Estimates from a network trained on simulations for materials that may not exist.

[ML-r2SCAN+rVV10] NbC(110) with an Ir(111) overlayer (remark: this method failed a lab check): work of separation = 4.90 J/m²
[ML-r2SCAN, quasi-harmonic to first order] DyMgIn2Si2Pd3 in R3m: mean linear thermal expansion at 300 K by r2SCAN = 13.1 10⁻⁶/K
[ML-hybrid DFT (HSE06)] (010) C12H17NO3 surface in P-1, from the bulk band edges: ionization potential = 5.75 eV
[ML-r2SCAN with HSE06 band edges] rubidium thulium oxide RbTmO2 in R-3m, vanadium dopant on a Tm site, in the growth environment that most promotes this defect (remark: further charges may be stable): formation energy with Fermi level in mid gap = 1.88 eV
[an ML model of the study of adsorption in HSE06 (starting from r2SCAN+rVV10's structures)] PaNi intermetallic in I213, (211) slab: adsorption energy of CO by HSE06 = -2.45 eV
[ML-DFT (r2SCAN)] Rh4Pt2Be5 intermetallic in I4mm: estimated band gap = 0.00 eV
[ML-r2SCAN+rVV10] (0001) AgScP2S6 surface in P-31c: ionization potential = 6.39 eV
[ML-r2SCAN+rVV10] amorphous Pt44Al31Si25 oxide (remark: a learned potential made the glass): Young's modulus = 80 GPa